Estimates, from a fitted model

Table. ML-estimated elastic constant c11 [GPa].
zinc hydride, 39
Cd$_{2.7}$Mg$_{0.3}$As$_2$, 80
Ta0.92W0.08, 290
In$_7$O$_{10}$, 260
Mo$_3$Sb$_{6.09}$Te$_{0.91}$, 180
W$_3$Sb$_{6.7}$Te$_{0.3}$, 180
Ca$_{0.3}$Ba$_{0.7}$O, 140
TaB$_{12}$, 470